Properties predicted by machine learning for known or invented materials:

ML-DFT-r2SCAN run on TbGeAsO6 (space group P312) finished: zero-point energy (ZPE) = 78 meV/atom
ML-DFT-r2SCAN run on LaRh₂GeP (space group P4/nmm) finished: zero-point energy (ZPE) = 31.6 meV/atom
ML-DFT-r2SCAN run on HfMnO4 (space group P2/c) finished: zero-point energy (ZPE) = 74.5 meV/atom
ML-DFT-r2SCAN run on GaNi₃O₈ (space group Cm) finished: zero-point energy (ZPE) = 79 meV/atom
ML-r2SCAN+rVV10 run on CsHoSe2 (space group R-3m) finished: zero-point energy (ZPE) = 20.0 meV/atom
ML-r2SCAN+rVV10 run on NiZrTe₃ (space group P2₁/m) finished: zero-point energy (ZPE) = 23.6 meV/atom
ML-DFT-r2SCAN run on Ag₆ScF₁₂ (space group P-1) finished: zero-point energy (ZPE) = 35.7 meV/atom
ML-DFT-r2SCAN run on TbBrO3 (space group R-3c) finished: zero-point energy (ZPE) = 56.8 meV/atom
ML-DFT-r2SCAN run on Ag₃Ca (space group Pmmn) finished: zero-point energy (ZPE) = 19.5 meV/atom
ML-DFT-r2SCAN run on BaAs₂O₄ (space group P2₁/c) finished: zero-point energy (ZPE) = 58.0 meV/atom
ML-DFT-r2SCAN run on Na6Li2ErRu3O13 (space group P42/nmc) finished: zero-point energy (ZPE) = 61.3 meV/atom
ML-DFT-r2SCAN run on Y₄Mg₃Ir (space group Pmm2) finished: zero-point energy (ZPE) = 26.0 meV/atom